{"compound": "Mg4As6N12Se", "space_group": "I-43m", "system": "(110) surface, from the bulk band edges", "method": "ML-HSE06", "ionization energy [eV]": 7.37}
{"compound": "C6H16Au2Cl4N2", "space_group": "P21/c", "system": "(001) surface, from the bulk band edges", "method": "ML-HSE06", "ionization energy [eV]": 6.99}
{"compound": "Mg3HgSe3S", "space_group": "R3m", "system": "(11-20) surface, from the bulk band edges", "method": "ML-r2SCAN+rVV10", "ionization energy [eV]": 6.07}
{"compound": "AsON", "space_group": "C2/m", "system": "(111) surface, from the bulk band edges", "method": "ML-r²SCAN", "ionization energy [eV]": 6.02}
{"compound": "MgTiF6", "space_group": "R-3", "system": "(10-14) surface, from the bulk band edges", "method": "ML-r²SCAN", "ionization energy [eV]": 11.02}
{"compound": "Y2ZnSe4 spinel", "system": "(100) surface, from the bulk band edges", "method": "ML-r2SCAN+rVV10", "ionization energy [eV]": 5.79}
{"compound": "YAg(CO3)2", "space_group": "C2/c", "system": "(31-2) surface, from the bulk band edges", "method": "ML-r²SCAN", "ionization energy [eV]": 6.68}
{"compound": "Ba2LuInSe5", "space_group": "Cmc21", "system": "(100) surface, from the bulk band edges", "method": "ML-HSE06", "ionization energy [eV]": 5.23}
{"compound": "Ba6Nd2W3O18", "space_group": "R-3m", "system": "(10-14) surface, from the bulk band edges", "method": "ML-HSE06", "remark": "4f levels left out", "ionization energy [eV]": 5.39}
{"compound": "Sr2Ca4Cd3H3Cl3O9", "space_group": "P-3m1", "system": "(10-11) surface, from the bulk band edges", "method": "ML-HSE06", "ionization energy [eV]": 6.22}
{"compound": "Fe2Nb4O13", "space_group": "C2/m", "system": "(201) surface, from the bulk band edges", "method": "ML-r2SCAN+U", "ionization energy [eV]": 7.56}
{"compound": "alpha-CdTeO3", "system": "(101) surface, from the bulk band edges", "method": "ML-HSE06", "ionization energy [eV]": 6.95}
{"compound": "C4H6O2N2", "space_group": "Pc", "system": "(010) surface, from the bulk band edges", "method": "ML-HSE06", "ionization energy [eV]": 7.14}
{"compound": "PbBi2O4", "space_group": "P2", "system": "(010) surface, from the bulk band edges", "method": "ML-r²SCAN", "ionization energy [eV]": 5.04}
{"compound": "Ca2HgSe3", "space_group": "C2/c", "system": "(24-1) surface, from the bulk band edges", "method": "ML-HSE06", "ionization energy [eV]": 5.29}
{"compound": "NbC6H2O4N2·2H2O", "space_group": "P-1", "system": "(102) surface, from the bulk band edges", "method": "ML-HSE06", "ionization energy [eV]": 7.43}
{"compound": "Sr2Mg2Sc2GeSe8", "space_group": "C2/c", "system": "(100) surface, from the bulk band edges", "method": "ML-HSE06", "ionization energy [eV]": 4.93}
{"compound": "Ba3Ga2As4", "space_group": "Pnma", "system": "(011) surface, from the bulk band edges", "method": "ML-r2SCAN+rVV10", "ionization energy [eV]": 3.17}
{"compound": "LaSnSF3", "space_group": "P21", "system": "(001) surface, from the bulk band edges", "method": "ML-HSE06", "ionization energy [eV]": 6.03}
{"compound": "La2Sn2O7", "space_group": "Fd-3m", "system": "(100) surface, from the bulk band edges", "method": "ML-r²SCAN", "ionization energy [eV]": 4.84}
{"compound": "KTcO4", "space_group": "I41/a", "system": "(101) surface, from the bulk band edges", "method": "ML-HSE06", "ionization energy [eV]": 7.99}
{"compound": "Ba7Mn4O12", "space_group": "P21/c", "system": "(011) surface, from the bulk band edges", "method": "ML-r2SCAN+U", "ionization energy [eV]": 2.91}
{"compound": "Cs2Sb3O(PO4)3", "space_group": "P-1", "system": "(1-12) surface, from the bulk band edges", "method": "ML-r²SCAN", "ionization energy [eV]": 6.27}
{"compound": "Gd2GeO5", "space_group": "P21/c", "system": "(111) surface, from the bulk band edges", "method": "ML-HSE06", "ionization energy [eV]": 7.44}